These calculated values have been blurred a little, so none is exact

{"formula": "monoclinic HfO2", "case": "Ta on Hf's site next to interstitial N", "xc": "approximate HSE06", "remark": "Ta_Hf–N_i can rearrange into a lower defect", "ε(+4/+3) referenced to the valence band edge [eV]": 1.32}
{"formula": "α-Al2O3", "sg": "R-3c", "case": "one Zr atom in place of a host Al atom with the Y_Al substitutional defect as its nearest neighbour", "xc": "approximate HSE06", "E(+1/0) − E_VBM [eV]": 5.53}
{"formula": "bulk 2H-MoS2", "case": "F-on-S substitution directly beside Cl occupying one S site", "xc": "approximate HSE06", "remark": "Cl_S–F_S(+2) has its parts in two layers", "binding energy (positive if they attract) (Fermi level at the valence band's top) [eV]": 0.16}
{"formula": "Y3Al5O12", "case": "interstitial Hf atom with charge +2, garnet", "xc": "approximate r2SCAN", "diffusion barrier (in all three dimensions) [eV]": 2.06}
{"formula": "In0.5Ga0.5As, with In and Ga in alternate (001) planes (the real alloy is mostly random)", "case": "zinc replacing a gallium atom paired with a gallium vacancy", "xc": "approximate HSE06", "remark": "Zn_Ga–v_Ga(-2) is lower with its parts further apart; the host may rearrange around Zn_Ga–v_Ga(-2); Zn_Ga–v_Ga can rearrange into a lower defect; at or just beyond a band edge in HSE06", "ε(-2/-3) − E_V [eV]": 0.16}
{"formula": "AlN", "sg": "P63mc", "case": "Al-site Si with an adjacent Al vacancy [-2], wurtzite", "xc": "approximate r2SCAN", "migration energy (within the (0 0 1) plane) [eV]": 3.84}
{"formula": "α-quartz SiO2", "case": "nearest-neighbour pair of C occupying one O site and Zr substituting for Si", "xc": "approximate HSE06", "remark": "C_O–Zr_Si(+2) may not be converged", "complex binding energy for total charge +2 [eV]": 0.62}
{"formula": "bulk hexagonal BN", "case": "B_N substitution beside an Al_B substitution", "xc": "approximate HSE06", "ε(+1/0) − E_V [eV]": 1.45}
{"formula": "wurtzite GaN", "case": "1NN complex of the B-on-Ga substitution with the In_Ga substitutional defect", "xc": "approximate HSE06", "Fermi-level-dependent binding energy at the conduction band's bottom [eV]": 0.05}
{"formula": "Hf0.5Zr0.5O2 in hafnia's polar orthorhombic form, with Hf and Zr in alternate (001) planes", "case": "complex of La substituting for Zr and Mg substituting for Hf", "xc": "approximate HSE06", "remark": "the host may rearrange around La_Zr–Mg_Hf(+2); the host may rearrange around La_Zr–Mg_Hf(+1)", "depth of the +2/+1 level below the CBM [eV]": 5.19}
{"formula": "zinc-blende GaSb", "case": "He on interstitial sites with charge 0", "xc": "approximate r2SCAN", "long-range migration barrier (in all three dimensions) [eV]": 0.97}
{"formula": "c-In2O3", "case": "substitutional F on the O sublattice next to N on the O site", "xc": "approximate HSE06", "binding energy when E_F lies at the conduction band's bottom [eV]": 0.56}
{"formula": "rutile GeO2", "sg": "P42/mnm", "case": "nitrogen at an oxygen site beside nitrogen at an oxygen site", "xc": "approximate HSE06", "binding energy (positive if they attract) (N_O(0) + N_O(+2) → N_O–N_O(+2)) [eV]": 2.18}
{"formula": "zinc-blende GaP", "sg": "F-43m", "case": "O on P's site next to Si on Ga's site", "xc": "approximate HSE06", "pair binding energy (O_P(+1) + Si_Ga(+1) → O_P–Si_Ga(+2)) [eV]": -0.1}
{"formula": "4H-SiC", "sg": "P63mc", "case": "Al substituting for Si paired with a missing Si atom", "xc": "approximate HSE06", "remark": "Al_Si–v_Si(-4) may not be converged; Al_Si–v_Si can rearrange into a lower defect", "E_C − ε(-3/-4) [eV]": 0.02}
{"formula": "bixbyite Sc2O3", "case": "Mg on Sc's site next to Si on Sc's site", "xc": "approximate HSE06", "complex binding energy, Mg_Sc(-1) + Si_Sc(+1) → Mg_Sc–Si_Sc(0) [eV]": 0.24}
{"formula": "hafnon, HfSiO4", "case": "missing O atom beside a Ti atom occupying a Hf site", "xc": "approximate HSE06", "binding energy (positive if they attract) (Ti_Hf(0) + v_O(0) → Ti_Hf–v_O(0)) [eV]": 0.57}
{"formula": "sinoite (Si2N2O)", "case": "Al_Si-Al_Si pair", "xc": "approximate HSE06", "complex binding energy for total charge +1 [eV]": 0.09}
{"formula": "cubic BAs", "sg": "F-43m", "case": "B vacancy next to the H_i defect", "xc": "approximate HSE06", "binding energy (positive if they attract) (v_B(0) + H_i(0) → v_B–H_i(0)) [eV]": 2.74}
{"formula": "InGaZnO4", "sg": "P2/m", "case": "Al at a Zn site next to an O interstitial, an ordered alloy", "xc": "approximate HSE06", "complex binding energy for total charge +1 [eV]": -0.13}
{"formula": "2H-WSe2", "sg": "P63/mmc", "case": "first-neighbour pair formed by N occupying one Se site and Re substituting for W", "xc": "approximate HSE06", "remark": "the donor level of Re_W is probably too deep", "energy lowering upon pairing, N_Se(-1) + Re_W(+1) → N_Se–Re_W(0) [eV]": 0.73}
{"formula": "β-Ga2O3", "case": "nearest-neighbour pair of one Ge atom in place of a host Ga atom and Hf on the Ga sublattice", "xc": "approximate HSE06", "binding energy (positive if they attract) (between neutral defects) [eV]": -0.57}
{"formula": "ZrO2", "sg": "P21/c", "case": "interstitial Zn diffusion, monoclinic, charge 0", "xc": "approximate r2SCAN", "hopping barrier for long-range diffusion (at least along [0 1 0]) [eV]": 2.71}
{"formula": "bixbyite Y2O3", "case": "interstitial H beside N substituting for O", "xc": "approximate HSE06", "binding energy (positive if they attract) (between neutral defects) [eV]": 4.33}
{"formula": "beta-Si3N4", "sg": "P63/m", "case": "first-neighbour pair formed by the Si_N substitutional defect and Ti on the Si sublattice", "xc": "approximate HSE06", "remark": "some electrons of Si_N–Ti_Si(-4) may be the host's own; Si_N–Ti_Si(-4) may not be converged", "binding energy when E_F lies at the conduction band's bottom [eV]": -0.27}
{"formula": "CoSi2", "sg": "Fm-3m", "case": "phosphorus migration by the vacancy mechanism, fluorite-type, on Si's site, paired with a vacancy of Si", "xc": "approximate r2SCAN", "hopping barrier for long-range diffusion (in all three dimensions) [eV]": 2.45}
{"formula": "zinc-blende ZnTe", "case": "Al on the Zn sublattice adjacent to the Te monovacancy", "xc": "approximate HSE06", "remark": "the host may rearrange around Al_Zn–v_Te(-1); Al_Zn–v_Te can rearrange into a lower defect", "+1/-1 level, VBM-referenced [eV]": 1.7}
{"formula": "tetragonal SrTiO3", "sg": "I4/mcm", "case": "single Sc atom replacing Ti immediately neighbouring the H_i defect", "xc": "approximate HSE06", "remark": "sensitive to the host's soft mode; the perfect host can distort, which the reference lacks", "neutral-state association energy [eV]": 3}
{"formula": "silicon", "case": "As-on-Si substitution with an extra C atom between lattice sites as its nearest neighbour", "xc": "approximate HSE06", "E(+1/0) − E_VBM [eV]": 0.98}
{"formula": "fluorite CaF2", "case": "Be atom at an interstitial site in charge state +2", "xc": "approximate r2SCAN", "rate-limiting migration barrier (in all three dimensions) [eV]": 0.88}
{"formula": "zinc-blende CdTe", "sg": "F-43m", "case": "complex of chlorine at a tellurium site and a vacant cadmium site", "xc": "approximate HSE06", "complex binding energy, Cl_Te(+1) + v_Cd(0) → Cl_Te–v_Cd(+1) [eV]": 0.74}